{"compound": "amorphous As37Ti20Te24Se19", "method": "ML-r2SCAN meta-GGA", "remark": "a learned potential made the glass", "low-frequency dielectric constant": 20.9}
{"compound": "amorphous Si76La15B9 oxide", "method": "ML-r2SCAN meta-GGA", "remark": "a learned potential made the glass", "low-frequency dielectric constant": 6.13}
{"compound": "amorphous 52TiO2-48HfO2 (mol%)", "method": "ML-r2SCAN meta-GGA", "remark": "a learned potential made the glass", "low-frequency dielectric constant": 24.0}
{"compound": "amorphous 85ZnO·15MgO", "method": "ML-r2SCAN meta-GGA", "remark": "a learned potential made the glass", "low-frequency dielectric constant": 11.5}